Estimates, from a fitted model

Columns: ML-estimated formation enthalpy [eV atom⁻¹]; ML-estimated Debye θ [kelvins]
Br$_4$PdRb$_2$, -1.4 131
MgIn2 (P42/mnm), -0.13 185
Al$_{1.2}$O$_{0.8}$FeNi, -1.0 446
K$_{0.2}$Cs$_{0.8}$Pb$_2$, -0.28 98.6
Cl$_6$LaNaRb$_2$, -2.4 190
CaCu$_2$, -0.13 265
AlGa$_2$Zr, -0.56 455
MnW$_7$, 0.02 365
MoSe1.94S0.06 (P63/mmc), -0.8 256
In$_{0.05}$As$_{7.95}$S$_{8.1}$, -0.16 166
HfPd$_2$, -0.8 234
Te3P2, 0.04 176
AlO$_6$Sm$_3$, -3.7 428
Mg0.05Mn0.95As0.968, -0.32 295
TiCoAl, -0.49 499
CoLa2 (P-3m1), -0.09 150
FeKO$_8$Se$_2$, -1.2 312
KNS$_2$, -0.27 215
Mg2CoN, -0.54 506
Cu$_2$Ta, -0.01 333
ISeTb, -1.9 158
Mg$_2$N$_3$V, -1.1 619
O$_4$SeSi, -1.9 439
Ag$_3$O$_3$Sb, -0.70 164
O$_{19}$Ru$_6$Sr$_7$, -2.1 402
Al$_2$Si$_3$, -0.01 507
NbO$_7$Sm$_3$, -3.6 430
Ca$_3$GaN$_3$, -0.9 472
Bi$_2$O$_7$Sn$_2$, -1.7 406
rhombohedral Br$_{12}$IrTe$_2$ (R$\bar{3}$, #148), -0.39 116
Cl$_2$ITl, -0.68 108
Cl$_8$CoCs$_2$Hg$_2$, -1.4 133